Estimates, from a fitted model

Columns: ML-estimated fundamental gap [eV]; ML-estimated thermal conductivity [W/(cm K)]; ML-estimated formation enthalpy per atom [eV per atom]; ML-estimated Debye temperature [K]; ML-estimated hardness [HV]
K2Li2SnSe4 (Fddd) 2.3, 0.010, -1.2, 190, 131
Li1.5Na0.5CoSn3S8 1.4, 0.011, -0.74, 270, 236
NaYS2O6 (Pnma) 6.0, 0.019, -2.2, 370, 366
W0.92Sb0.08O3 2.8, 0.053, -2.1, 370, 725
HGe1.97Sn0.03N3 3.7, 0.15, -0.27, 560, 1213
LiFeAsS3 1.4, 0.017, -0.67, 270, 147
Sb2Zr2O7 3.4, 0.022, -2.7, 390, 607
Cs4Mn9Cu2.9Ag0.1S17 1.1, 0.014, -0.9, 220, 183
Cd2YInSe5 (Cmc2_1) 1.9, 0.009, -1.1, 200, 208
O7TeV2Zn 2.4, 0.014, -2.0, 350, 578
YbHO 1.5, 0.038, -2.2, 340, 560
NaHoTe1.92Se0.08 2.1, 0.014, -1.5, 190, 141
Bi2Pb3Se0.12S5.88 (Cmcm) 0.65, 0.0063, -0.41, 190, 69
AuSbSe3 0.8, 0.010, -0.14, 160, 104
Na2GeS3 3.2, 0.016, -1.0, 260, 147
Sn2Sb2Te5 0.45, 0.0054, -0.24, 170, 64
Au2BaBi2S6 1.3, 0.0054, -0.60, 170, 120
Y0.8Dy0.2Mn2O5 1.5, 0.023, -2.7, 540, 1263
Sr2Mg2Mn12O22 1.9, 0.027, -2.3, 520, 1022
KEr0.95Lu0.05S2 3.9, 0.033, -2.2, 290, 219
AlN0.85P0.15 4.6, 0.19, -1.5, 830, 1586
Pb2FeOsO6 1.1, 0.025, -1.4, 290, 530
Al0.1Ga0.9CuTe2 1.4, 0.046, -0.37, 230, 274
In0.6Ga0.4As0.5P0.5 1.3, 0.072, -0.38, 300, 535